These calculated values have been blurred a little, so none is exact

SiC (P63mc), mobile interstitial O in the 0 charge state, 4H; approximate r2SCAN; migration barrier (within the (0 0 1) plane): 3.54 eV
GaP (F-43m), B migration by the interstitial mechanism, zinc-blende, charge -1; approximate HSE06; energy barrier for diffusion (excluding formation) (in all three dimensions): 0.28 eV
GaAs (F-43m), diffusing Cl interstitials in charge state +1, zinc-blende; approximate r2SCAN; migration energy (in all three dimensions): 0.98 eV
zinc-blende InP, diffusing Ti interstitials carrying total charge +4; approximate HSE06; rate-limiting migration barrier (in all three dimensions): 2.4 eV
Si2N2O (Cmc21), Ga migration by the interstitial mechanism, orthorhombic, charge +1; approximate r2SCAN; energy barrier for diffusion (excluding formation) (along [0 0 1]): 0.87 eV
litharge-type SnO, mobile interstitial Br in charge state -1; approximate r2SCAN (remark: The lowest form's or the saddle's largest moves, in the smaller cell and then in HSE06, add up to over 0.8 Å, so HSE06's value is less sure); diffusion barrier (within the (0 0 1) plane): 0.66 eV
ZrO2 (P21/c), Al_Zr bound to a nearest-neighbour Zr vacancy, q = -5, monoclinic; approximate r2SCAN (remark: The guest and the vacancy have formal charges of one sign, so they may repel, and be kept together only by the definition); migration barrier (along [0 0 1]): 1.9 eV
GaSb (F-43m), Be migration by the vacancy mechanism, zinc-blende, on Ga's site, paired with a vacancy of Ga, charge -4; approximate HSE06 (remark: The guest and the vacancy have formal charges of one sign, so they may repel, and be kept together only by the definition); kinetic barrier to long-range diffusion (in all three dimensions): 1.81 eV